| Compound | Space group | Theory | Cohesive energy [eV/atom] |
|---|---|---|---|
| FeRh7Pt4 | P-3m1 | ML-r²SCAN | 5.50 |
| FeAl₄As₄Te | I4̄, No. 82 | ML-r²SCAN | 3.72 |
| Sr2TiSnN4 | I-4 | ML-r²SCAN | 4.82 |
| Mg₃Mn₄Sn | P4/mmm, No. 123 | ML-r²SCAN | 2.69 |
| NbCo₂Pd | R3̄m, No. 166 | ML-r²SCAN | 5.09 |
| BaRuPdIn₂ | P4/nmm, No. 129 | ML-r²SCAN | 3.82 |
| Y₄N₂Se₂S | C2/m, No. 12 | ML-r²SCAN | 5.94 |
| cesium hexafluoroantimonate | R3̄, No. 148 | ML-r²SCAN | 3.86 |